Ca4Se3S [P4/mmm]
functional: ML-r2SCAN+rVV10
CBM effective mass: 0.41 m₀

Al5In2Sn15Pd6 [R-3m]
functional: ML-r2SCAN+rVV10
modulus of rigidity (G): 22.3 GPa

Al (aluminum), dilute solid solution of copper
functional: ML-DFT-r2SCAN
ΔH_sol (elemental solute reference): -0.09 eV

Ag2 Mg2 Mo3 O12 [P2_13]
functional: ML-DFT-HSE06
predicted E_g: 4.42 eV

N8 Nb5 Si2 [P-6m2]
functional: ML-DFT-r2SCAN
predicted E_g: 0.00 eV

As4 Cd2 Ge1 Sn1 [I-4], T = 300 K
functional: ML-r2SCAN+rVV10
isotopically pure lattice thermal conductivity: 6.7 W/(m K)

a-P0.9Ta0.1O2.5/Si
functional: ML-r2SCAN with hybrid band edges
remark: a learned potential made the glass; this method failed a lab check
conduction band discontinuity (barrier for electrons): 3.37 eV

SrLaC4 [Cm]
functional: ML-DFT-r2SCAN
predicted E_g: 0.00 eV

Ca3SnO (100) (Pm-3m) on top of Ge (100) (Fd-3m)
functional: ML-r2SCAN+rVV10 with HSE06 band edges
valence band offset (Ca3SnO relative to Ge): 0.46 eV

Fe6 H1 [C2/m]
functional: ML-DFT-r2SCAN
predicted E_g: 0.00 eV

Fe7 N2 Ni1 [P4/mmm], neutral point defect V(N), N-rich growth conditions
functional: ML-DFT-r2SCAN
energy of formation: 0.58 eV

BiCo2GaS6 [P21/m]
functional: ML-DFT-r2SCAN
predicted E_g: 0.57 eV

Ba(OH)Br [R-3c]
functional: ML-DFT-r2SCAN
remark: without LO-TO splitting
highest optical phonon frequency at Γ: 3589 cm⁻¹

Bi (0001)/MgTiO3 (10−14) interface
functional: ML-r2SCAN+rVV10 with HSE06 band edges
Φ_Bn: 1.21 eV

melt-quenched amorphous Al2O3-Ta2O5-SiO2 (27.6 mol% SiO2 and 18.1 mol% Ta2O5, balance Al2O3)
functional: ML-DFT-HSE06
remark: a learned potential made the glass
predicted E_g including tail states: 5.08 eV

PbZrO3 (lead zirconate) [Pba2], (1 0 0) slab
functional: ML-r2SCAN+U
E_vac − E_VBM: 5.41 eV

film of crystalline TaAlC2 on a-HfO2, interfacial oxygen 7 nm⁻²
functional: ML-DFT-r2SCAN
remark: a learned potential made the glass; this method failed a lab check
WF_eff: 3.98 eV

Cd2 Se1 Te1 [I-42d]
functional: ML-r2SCAN and r2SCAN+rVV10
ε_∞: 7.10

Ba2 O1 Se1 [P4/nmm], (1 1 0) slab, from the bulk band edges
functional: ML-r2SCAN+rVV10
E_vac − E_VBM: 4.01 eV

Ag1 F18 Na2 Ti3 Tl3 [P-43m]
functional: ML-DFT-r2SCAN
CBM effective mass: 27.5 m₀

Fe3 Si1 Zn5 [P4/mmm]
functional: ML-DFT-r2SCAN
bulk modulus B: 121 GPa

ReB2 on AlGaAs2(110)
functional: ML-DFT-r2SCAN
specific interfacial energy: 2.71 J/m²

amorphous Si66Co34 oxynitride with 63% N
functional: ML-r2SCAN+rVV10
remark: a learned potential made the glass
tensile modulus: 164 GPa

Ge2 O7 Sr3 [P2_1/c], (0 0 1) slab, from the bulk band edges
functional: ML-DFT-r2SCAN
E_vac − E_VBM: 5.09 eV